Surrogate-model predictions

formula  theory  remark  W_sep [J m-2]
P42/mnm CrO2(100) on Pm-3m ZrIr3(111)  surrogate r2SCAN+rVV10  -  2.2
Zr₃Te(101) on a Zr₂InN(0001) substrate  surrogate r2SCAN+rVV10  -  2.9
Ti₂O₃(0001) on a ZrNi₃(10-10) substrate  surrogate r2SCAN+rVV10  -  2.9
ilmenite-structured MgTiO₃(0001)/Al(111) interface  surrogate r2SCAN+rVV10  this method failed a lab check: a work of adhesion's change between two substrates  0.7
I4/mmm Pt2Si(112) on Pm-3m LiTl(100)  surrogate r2SCAN+rVV10  -  2.4
fcc Co(111) on a PdSb₂(111) substrate  surrogate r2SCAN+rVV10  -  2.5
orthorhombic perovskite-structured SrHfO₃(001)/Ru(0001) interface  surrogate r2SCAN+rVV10  this method failed a lab check: a work of adhesion's change between two substrates  1.6
Mg(10-10) on an Ag₂GeO₃(010) substrate  surrogate r2SCAN+rVV10  this method failed a lab check: work of separation  2.3
MgAl₂Se₄(0001) on a hexagonal Si₃N₄(0001) substrate  surrogate r2SCAN+rVV10  -  0.4
V₃Ge(110) on a Nb(110) substrate  surrogate r2SCAN+rVV10  -  4.8
RhTe(10-10) on a LaGaO₃(100) substrate  surrogate r2SCAN+rVV10  this method failed a lab check: work of separation  0.4
Nb-terminated aluminium diboride-structured NbB₂(0001)/Ni(001) interface  surrogate r2SCAN+rVV10  this method has passed no lab check, and failed one on pairs that react  5.4